Values estimated by a neural network for known or invented materials (not first-principles results)

Task: estimate the ML-HSE06 result for a-Ge0.29Si0.06Te0.65 (remark: a learned potential made the glass).
Answer: predicted band gap Eg excluding band-tail states 1.28 eV

Task: estimate the ML-r2SCAN+rVV10 result for ZnSiAsP in Cc, #9.
Answer: G 54 GPa

Q: What does ML-HSE06 + spin-orbit coupling give for the AlAs0.875P0.125/GaAs0.75Sb0.25 interface, pseudomorphic on GaAs(110) (remark: this method failed a lab check)?
A: The Ec(GaAs0.75Sb0.25) - Ec(AlAs0.875P0.125) is 0.04 eV.

Task: estimate the ML-HSE06 result for DyOF in R-3m.
Answer: ion-clamped dielectric constant 3.15